Approximate values from a learned model for possibly hypothetical materials (not simulated directly)

formula, symmetry, theory, remark, result
interface between WIr and c-BN (001), -, ML-r²SCAN with HSE06 band edges, this method failed a lab check, barrier height Φ_Bn 3.55 eV
Mn2 Na2 S6 Si1, "C2/m, #12", ML-r2SCAN, -, m_h* 2.12 m₀
Cu1 In1 S2 Se1 Zr1, "Cmcm, #63", ML-r2SCAN, without LO-TO splitting, maximum zone-center phonon frequency (no LO-TO splitting) 309 1/cm
KTm5S8, Cm, ML-HSE06, -, modulus of elasticity in shear 26.0 GPa